{"formula": "SnNbO4", "sg": "C2/c", "case": "at 300 K", "xc": "ML-DFT (r2SCAN)", "phonon thermal conductivity of the isotopically pure crystal [W/(m K)]": 2.84}
{"formula": "C2/c NdNbO4(22-1) on P3221 SiO2(10-10)", "xc": "ML-r2SCAN+rVV10 with HSE06 band edges", "remark": "4f levels left out", "valence band offset E_v(film) − E_v(substrate) [eV]": 0.97}
{"formula": "SrMg3Zn2Cd6Se12", "sg": "C2", "xc": "ML-r2SCANh", "ε_inf": 5.29}
{"formula": "SrMg2ZnIn4", "sg": "R-3m", "xc": "ML-DFT (r2SCAN)", "ΔE_f [eV atom⁻¹]": -0.22}
{"formula": "Cu (111)/ML PbI2 junction", "xc": "ML-r2SCAN+rVV10", "rigid work of separation [J m⁻²]": 0.42}
{"formula": "Sr2NiIn3", "sg": "Cm", "xc": "ML-r2SCAN+rVV10", "ΔE_f [eV atom⁻¹]": -0.43}
{"formula": "double perovskite Sr2SmNbO6", "case": "(110) surface plane, from the bulk band edges", "xc": "ML-hybrid DFT (HSE06)", "remark": "4f levels left out", "valence band maximum below the vacuum level [eV]": 6.28}
{"formula": "interface between crystalline Tl and a-Al2O3, interfacial oxygen 2 nm⁻²", "xc": "ML-DFT (r2SCAN)", "remark": "a learned potential made the glass; this method failed a lab check", "effective work function (EWF) [eV]": 4.56}
{"formula": "Sn2OF5", "sg": "C2/m", "xc": "ML-DFT (r2SCAN)", "hole effective mass m_p* [m_0]": 2.44}
{"formula": "GaSb", "sg": "P63mc", "case": "Si on Ga's site", "xc": "ML-DD-RSH-CAM", "remark": "further charges may be stable", "trap level E_t − E_v (+/0) [eV]": 0.83}
{"formula": "largely disordered PbTa on amorphous ZrO2", "xc": "ML-DFT (r2SCAN)", "remark": "a learned potential made the glass", "unrelaxed work of adhesion [J m⁻²]": 1.12}
{"formula": "half-Heusler YPtSb (110) covered by tetragonal CsAuCl3 (112)", "xc": "ML-r2SCAN+rVV10 with HSE06 band edges", "valence band offset E_v(film) − E_v(substrate) [eV]": -1.16}
{"formula": "Hf7TiO16", "sg": "P1", "case": "Al_Ti", "xc": "ML-hybrid DFT (HSE06)", "remark": "further charges may be stable", "trap level E_t − E_v (0/-) [eV]": 0.97}
{"formula": "C18H17NO3S", "sg": "P-1", "xc": "ML-r2SCAN+rVV10", "predicted bandgap [eV]": 3.10}
{"formula": "Y2Cu7Zn3", "sg": "P2/m", "case": "(001) surface", "xc": "ML-DFT (r2SCAN)", "surface formation energy [J m⁻²]": 1.40}
{"formula": "TaC (100)/ML PtTe2 junction", "xc": "ML-r2SCAN+rVV10 with HSE06 band edges", "remark": "this method failed a lab check", "electron Schottky barrier [eV]": 0.53}